Values estimated by a neural network for real and hypothetical materials (not simulated directly)

Calculations on PaTiB8Mo (space group P-1) with ML-r2SCAN yield a ħω_p,min of 2.97 eV.